Estimates, from a fitted model

# ML-estimated static dielectric constant; ML-estimated volume per atom [Å³]; ML-estimated indentation hardness [HV]; ML-estimated bandgap [eV]
ZnNiAs2O7: 8.5 11.63 591 3.86
BaSiP2O8: 7.8 12.44 726 7.91
Sb2RuS7: 23.9 21.5 259 1.16
BiAgC: 15.0 21.3 276 1.06
H5IO4Rb4: 6.0 19.27 90 4.79
Ba3Ta2ZnS9: 32.1 23.9 325 1.67
LiBr0.3Cl0.7: 11.9 18.38 32.9 8.10
CsTaO3: 127 17.42 505 3.86
strontium bromate: 6.9 16.37 198 5.31
Pr2MnCu0.8Zn0.2O6: 21.1 11.64 981 1.20
Na5MoO4As: 9.0 16.12 334 2.11
Ag2Si3.9Ge0.1MoO12: 8.4 13.14 656 2.99
NaI0.04F0.96: 5.2 13.47 51 9.62
ScTl3B4Mo3O18: 10.9 14.51 405 3.31
CrAg3F6: 8.3 13.68 169 3.04
Mn4B6O13: 7.8 9.32 1086 5.15
Sr3CuGe2O8: 9.5 14.44 618 2.99
YH2ClO2: 10.1 11.84 236 6.33
barium erbium niobate: 38.0 14.89 797 3.79
Cs0.06Na0.94Cl: 5.8 23.6 19.5 8.34
Y3HgF11: 9.4 12.86 304 6.25
DyTaGeO6: 19.6 12.02 881 4.39
Li4Fe2GeMo4O18: 10.7 12.12 483 1.85
NaCoC4S4: 4.93 22.3 223 2.93